# Estimates from a network trained on simulations for real and hypothetical materials

We ran ML-r2SCAN+rVV10 on C₆H₈Sn₂F₆N₄ (P2₁/c, no. 14) and found that its slope of E_g versus pressure is -89 meV/GPa. We ran ML-r2SCAN+rVV10 on Ca6Mg2Sb2Te5 (R-3m) and found that its slope of E_g versus pressure is -57 meV/GPa. When ZrMnCsF₇ (Cmcm, no. 63) is calculated with ML-r2SCAN+U, the slope of E_g versus pressure is -61 meV/GPa. We ran ML-r2SCAN+U on NbLaCl₆ (Fm3̄m, no. 225) and found that its slope of E_g versus pressure is -16 meV/GPa. We ran ML-r2SCAN on CaIn₄Si₂O₁₂H₂ (Cmc2₁, no. 36) and found that its slope of E_g versus pressure is 42 meV/GPa. When CuLi₂As (C2, no. 5) is calculated with ML-r2SCAN, the slope of E_g versus pressure is -25 meV/GPa. When C₄H₁₄N₂O₁₀Te₂Sb₂ (P1̄, no. 2) is calculated with ML-r2SCAN+U+rVV10, the slope of E_g versus pressure is -85 meV/GPa. When CdSr₂SbAs (P1, no. 1) is calculated with ML-r2SCAN+rVV10, the slope of E_g versus pressure is 20 meV/GPa.